Output of a DFT surrogate for materials that may not exist (not simulated directly):

- GaTa deposited on amorphous Al2O3: ML-r2SCAN (remark: a learned potential made the glass) unrelaxed work of separation 0.91 J/m²
- TaCr2 deposited on GaSb(110): ML-r2SCAN with HSE06 band edges (remark: this method failed a lab check) electron barrier 0.32 eV
- Ga4Zn2Sn intermetallic in P-1: ML-r2SCAN formation energy 0.10 eV/atom
- Cr62Si38 glass (at.%, 2.116 g/cc): ML-r2SCAN+rVV10 (remark: a learned potential made the glass) formation energy 0.21 eV/atom
- scandium palladium antimonide Sc6PdSb2 in P-62m, scandium vacancy migration, path: the easiest: ML-r2SCAN+rVV10 on a learned potential's paths migration barrier 0.96 eV
- La0.5Si0.45Ti0.05O1.34N0.27 glass: ML-HSE06 (remark: a learned potential made the glass) predicted gap with tail states 4.25 eV
- terbium zirconium nitride Tb6Zr6N11 in C2/m: ML-r2SCAN, quasi-harmonic to first order mean linear thermal expansion at 300 K by r2SCAN 7.1 10⁻⁶/K
- amorphous Ge47P8Si4S41: ML-r2SCAN+rVV10 (remark: a learned potential made the glass) Young's modulus 40.8 GPa
- zirconium tantalum gallium carbide Zr7Ta8GaC16 in P-1: ML-r2SCAN shear modulus 205 GPa
- AlB2-type YSi2(10-11) on top of SrBi2Ta2O9(100): ML-r2SCAN+rVV10 (remark: this method failed a lab check) work of separation 1.87 J/m²
- Cd6Te5S in P-3m1: ML-HSE06 predicted band gap 0.07 eV
- Ti5Mg3 intermetallic in Pmmm: ML-r2SCAN shear modulus 38.0 GPa
- actinium scandium oxide Ac9Sc3O2 in P-3m1, (10-15) surface: ML-r2SCAN work function 2.86 eV
- monolayer PbI2 on Ti2CCl2: ML-r2SCAN+rVV10 with HSE06 band edges (remark: this method failed a lab check) electron barrier 0.56 eV
- LiNa2PSe4 in I-4: ML-HSE06 predicted band gap 2.65 eV
- non-crystalline W<sub>20.4</sub>Ba<sub>9.2</sub>O<sub>70.4</sub>: ML-r2SCAN with HSE06's shift (remark: a learned potential made the glass; this method failed a lab check) predicted Tauc gap 4.48 eV
- Hf2CN in P63/mmc, neutral nitrogen-site vacancy (VN), μ_N at the N-rich limit: ML-r2SCAN formation energy 3.86 eV
- Zr4CN in I41md, neutral zirconium-site vacancy (VZr), μ_Zr at the Zr-rich limit: ML-r2SCAN+rVV10 formation energy 4.30 eV
- C18Ce20N2SmO4 in P-1: ML-r2SCAN+rVV10 shear modulus 57 GPa
- RuAl on Cd2SeTe(110): ML-r2SCAN interface energy 1.03 J/m²
- Si-ended A15-type Mo3Si(110)–Ga(010) interface: ML-r2SCAN+rVV10 (remark: this method failed a lab check) work of separation 2.51 J/m²
- PtSnO4 in P2/c, (11-1) surface: ML-r2SCAN surface energy 1.55 J/m2
- calcium titanium oxide Ca3Ti2O7 in Cmc21: ML-HSE06 predicted band gap 4.10 eV
- La0.5Bi0.5Sc0.75In0.25O3/CaSnO3 heterojunction, pseudomorphic on AgTaO3(001): an ML model of a dielectric-dependent hybrid + spin-orbit coupling (remark: this method failed a lab check) electron barrier from the first layer into the second -0.47 eV